The (001) surface of Cs2PbI4 (P21/m) (from the bulk band edges) was studied in ML-r2SCAN+rVV10, where its ionization energy equals 5.46 eV.

A (112)-oriented surface of BiBr2Cl (#12) (from the bulk band edges) was studied in ML-r2SCAN+rVV10, where its ionization energy equals 7.25 eV.

Within ML-HSE, a (100)-oriented surface of Al3Fe3As2PO15 (#139) (from the bulk band edges) is found to have an ionization energy of 6.69 eV.

A (001)-oriented surface of ScAs3S6 (#2) (from the bulk band edges) was studied in ML-r²SCAN, where its ionization energy equals 5.89 eV.

Within ML-r2SCAN+U, a (10-10)-oriented surface of SrLaMnFeO6 (#146) (from the bulk band edges) is found to have an ionization energy of 5.36 eV.

A (001)-oriented surface of ZnBi2WO6F2 (#12) (from the bulk band edges) was studied in ML-HSE, where its ionization energy equals 7.76 eV.

Within ML-r²SCAN, the (10-14) surface of LiCa3RuO6 (R-3c) (from the bulk band edges) is found to have an ionization energy of 4.21 eV.

The (120) surface of GeBa2 (Pnma) (from the bulk band edges) was studied in ML-r2SCAN+rVV10, where its ionization energy equals 2.23 eV.

A (100)-oriented surface of LuZr2NbO8 (#5) (from the bulk band edges) was studied in ML-HSE, where its ionization energy equals 8.33 eV.

Within ML-HSE, the (100) surface of Fe3Ge2O8 (P21/c) (from the bulk band edges) is found to have an ionization energy of 7.00 eV.

Within ML-r²SCAN, a (100)-oriented surface of PtO2 (#60) (from the bulk band edges) is found to have an ionization energy of 7.22 eV.

Within ML-HSE, a (510)-oriented surface of SbVO4 (#8) (from the bulk band edges) is found to have an ionization energy of 7.39 eV.

The (110) surface of La2SrO4 (Cmce) (from the bulk band edges) was studied in ML-HSE, where its ionization energy equals 4.63 eV.

A (011)-oriented surface of Li6Ta2NbVSe5O8 (#6) (from the bulk band edges) was studied in ML-HSE, where its ionization energy equals 6.05 eV.

A (11-1)-oriented surface of CdMgGe2O6 (#15) (from the bulk band edges) was studied in ML-r²SCAN, where its ionization energy equals 7.32 eV.

Within ML-r²SCAN, a (10-11)-oriented surface of BaRh2O6 (#162) (from the bulk band edges) is found to have an ionization energy of 5.57 eV.

Within ML-HSE, the (103) surface of Sr2Ni3O4Cl2 (I4/mmm) (from the bulk band edges) is found to have an ionization energy of 5.37 eV.

Within ML-HSE, the (001) surface of Al2BiN (I-42d) (from the bulk band edges) is found to have an ionization energy of 4.95 eV.

A (100)-oriented surface of Bi2TiO5 (#63) (from the bulk band edges) was studied in ML-HSE, where its ionization energy equals 6.06 eV.

A (001)-oriented surface of MgVO3 (#2) (from the bulk band edges) was studied in ML-r²SCAN, where its ionization energy equals 4.56 eV.

A (11-1)-oriented surface of LaVO4 (#15) (from the bulk band edges) was studied in ML-r²SCAN, where its ionization energy equals 5.86 eV.

A (01-2)-oriented surface of C10H7NS (#2) (from the bulk band edges) was studied in ML-HSE, where its ionization energy equals 5.76 eV.

A (10-11)-oriented surface of Sr3Y(BO3)3 (#148) (from the bulk band edges) was studied in ML-HSE, where its ionization energy equals 7.09 eV.

A (11-1)-oriented surface of Ca8Sb3AsN12 (#15) (from the bulk band edges) was studied in ML-r²SCAN, where its ionization energy equals 3.75 eV.